Estimates, from a fitted model

compound | ML-estimated Debye temperature [K]
Ba2BePI3, 151
Ca0.2Eu0.8Pd3P, 220
TaS1.74O0.26, 250
HoPt3Si2 (space group P6/mmm), 279
DySiAu, 296
Tb2Ni1.73Co0.05In, 256
CuFe2S2, 328
ZnGa, 293
CaMoTa, 229
S7Hf3, 235
Zr5AgAu3, 230
ZrNi6Ge6, 417
Sc2Ni4Rh2B (space group Fm-3m, cubic), 377
Ce2Ga2.2Mg0.8, 240
Rh2Sn2Tb (space group I4/mmm, tetragonal), 255
Au0.23Pd0.77Te2, 202
HfNbIn6Ni5, 285
Mn3BeS4, 326
Ba0.92Ni4Sb8.3Sn3.7, 264
LaAlGe3, 262
NiHgSbAs2, 218
EuCu3, 225
Cd0.7Sb0.3 (space group P63/mmc, hexagonal), 143
YbCu4Sn, 275